# Values estimated by a neural network for possibly hypothetical materials (not calculations)

Calculations on amorphous Se$_{0.59}$Ti$_{0.3}$W$_{0.11}$ with ML-r2SCAN (remark: a learned potential made the glass) yield a static dielectric constant ε$_{0}$ of 20.4. With ML-r2SCAN, we obtain for Ta$_{4}$Nb$_{2}$Au$_{3}$C$_{3}$ (C2/c, #15) a predicted E$_{gap}$ of 0.00 eV.